Estimates for ideal, clean interfaces

{"formula": "P4/mbm Nb3Si2(110) on Cmcm YGe(111)", "xc": "estimated r2SCAN+rVV10", "work of separation [J/m²]": 3}
{"formula": "PtSe2(0001)/ThSiO4(100) interface", "xc": "estimated r2SCAN+rVV10", "remark": "this method failed a lab check: work of separation", "work of separation [J/m²]": 0.5}